Approximate values: calculated results with some random noise added.

Result for the Se impurity occupying Si site 2 in layer 3 of an amorphous Ti0.50(Si,Ge)0.50 contact to Si0.5Ge0.5 (3 Ge and 1 Si neighbors, wide sample 3), approximate HSE06+SOC level, Φ_Bn shift: -0.57 eV.
In this work, the conduction band offset ΔE_c (positive if lower in ZrSeS) for a Mo0.75W0.25Te2/ZrSeS heterobilayer (remark: unreliable, as it has next to no gap) at the approximate r2SCAN+rVV10 with HSE06 band edges level is 1.11 eV.
Approximate DFT (r2SCAN) puts the free energy of solute segregation to grain boundaries for the Pt host with Ru solute at T = 750 K at 0.15 eV.
In this work, the strongest segregation energy for the Pd host with La solute at T = 800 K at the approximate DFT (r2SCAN) level is -1.14 eV.
For a system consisting of Al3Cd on amorphous HfO2 (remark: a learned potential made the glass), the approximate DFT (r2SCAN) ideal work of separation with unrelaxed surfaces is about 1.82 J m⁻².
If you need the binding energy (neutral defects, energy released on pairing) for P_Si-Be_Si in 4H-carborundum, approximate hybrid DFT (HSE06) gives about 3.62 eV.
[approximate r2SCAN+rVV10] The interfacial work of separation for a Pm-3n Nb3Pt(111)/R-3m YOF(0001) stack (remark: this method failed a lab check: work of separation) is 0.88 J m⁻².
For the R-3m Sr3P2O8(0001)/R-3c Al2O3(0001) interface, we find the approximate r2SCAN+rVV10 with HSE06 band edges valence band offset ΔE_v (positive if lower in Al2O3) to be -0.40 eV.
Method: approximate DFT (r2SCAN); property: impurity energy at the interface relative to the Si interior; structure: Be in place of Si at the interface of GaP on Si(001) (1.69×10¹⁴ per cm²); value: -1.07 eV.
With approximate DFT (r2SCAN), the vacancy formation energy (E_vf) for v_Ni-mediated Ge_Ni diffusion in fcc nickel is 1.52 eV.
Question: For v_O-Y_Zr in hafnium zirconate (Pc, #7, alloy in an ordered configuration), what is the metastable (-3/-2) thermodynamic transition level below the conduction band edge in approximate hybrid DFT (HSE06)? Answer: about 0.28 eV.
